Machine-learning estimates, not calculations

compound  method  remark  work of separation [J/m²]
MoP(10-11) [P-6m2] deposited on Mo$_2$N(100) [I4$_1$/amd]  surrogate r2SCAN+rVV10  -  3.6
P-6m2 WN(10-10) on I-4 Ni3P(110)  surrogate r2SCAN+rVV10  -  1.5
TiSi$_2$(010) [Cmcm] deposited on Sr$_3$BiN(110) [Pm-3m]  surrogate r2SCAN+rVV10  this method failed a lab check: work of separation  1
Mg(0001) bonded to SrF$_2$(110)  surrogate r2SCAN+rVV10  this method failed a lab check: a work of adhesion's change between two substrates  0.4